Estimated by a model fitted to DFT

monoclinic ZrO₂, migration of the Mo interstitial, singly positive by ML-predicted hybrid DFT (HSE06) -> migration barrier 2.68 eV
3C-SiC, Si-vacancy-assisted migration of Si-site Mg, singly negative by surrogate DFT (r2SCAN) -> migration barrier 4.3 eV